Output of a DFT surrogate for real and hypothetical materials

With ML-r²SCAN, we obtain for Ti<sub>3</sub>Ag/a-HfO<sub>2</sub> (remark: a learned potential made the glass) an ideal work of separation with unrelaxed surfaces of 3.2 J m-2.
Calculations on crystalline Zr<sub>3</sub>HfCu<sub>4</sub>/a-ZrO<sub>2</sub> with ML-r²SCAN (remark: a learned potential made the glass) yield an ideal work of separation with unrelaxed surfaces of 3.9 J m-2.
With ML-r²SCAN, we obtain for crystalline NbTaN<sub>2</sub>/a-HfO<sub>2</sub> (remark: a learned potential made the glass) an ideal work of separation with unrelaxed surfaces of 1.5 J m-2.
With ML-r²SCAN, we obtain for Ir<sub>3</sub>W/a-ZrO<sub>2</sub>, with 2 O/nm² at the interface (remark: a learned potential made the glass) an ideal work of separation with unrelaxed surfaces of 2.7 J m-2.
With ML-r²SCAN, we obtain for Ta<sub>3</sub>Sb/a-HfSiO<sub>4</sub> (remark: a learned potential made the glass) an ideal work of separation with unrelaxed surfaces of 0.6 J m-2.
With ML-r²SCAN, we obtain for crystalline SbRuC<sub>2</sub>/a-ZrO<sub>2</sub> (remark: a learned potential made the glass) an ideal work of separation with unrelaxed surfaces of 1.1 J m-2.
With ML-r²SCAN, we obtain for WSi<sub>3</sub>/a-HfO<sub>2</sub> (remark: a learned potential made the glass) an ideal work of separation with unrelaxed surfaces of 1.7 J m-2.
With ML-r²SCAN, we obtain for Ta<sub>3</sub>Pt/a-HfO<sub>2</sub> (remark: a learned potential made the glass) an ideal work of separation with unrelaxed surfaces of 3.3 J m-2.
With ML-r²SCAN, we obtain for Mo<sub>3</sub>Cr/a-SiO<sub>2</sub> (remark: a learned potential made the glass) an ideal work of separation with unrelaxed surfaces of 1.8 J m-2.
With ML-r²SCAN, we obtain for W<sub>3</sub>Mo/a-SiO<sub>2</sub> (remark: a learned potential made the glass) an ideal work of separation with unrelaxed surfaces of 1.9 J m-2.
Calculations on CaNb/a-HfO<sub>2</sub> with ML-r²SCAN (remark: a learned potential made the glass) yield an ideal work of separation with unrelaxed surfaces of 2.8 J m-2.
Calculations on Mn3Ta on amorphous ZrO2 with ML-r²SCAN (remark: a learned potential made the glass) yield an ideal work of separation with unrelaxed surfaces of 3.3 J m-2.
Calculations on Si<sub>3</sub>Al/a-HfO<sub>2</sub> with ML-r²SCAN (remark: a learned potential made the glass) yield an ideal work of separation with unrelaxed surfaces of 2.4 J m-2.
With ML-r²SCAN, we obtain for TcCa on amorphous HfO2 with 7 O/nm² between them (remark: a learned potential made the glass) an ideal work of separation with unrelaxed surfaces of 3.0 J m-2.
Calculations on OsY/a-Al<sub>2</sub>O<sub>3</sub> with ML-r²SCAN (remark: a learned potential made the glass) yield an ideal work of separation with unrelaxed surfaces of 2.8 J m-2.
Calculations on BeIn/a-ZrO<sub>2</sub>, with 4.5 O/nm² at the interface with ML-r²SCAN (remark: a learned potential made the glass) yield an ideal work of separation with unrelaxed surfaces of 3.6 J m-2.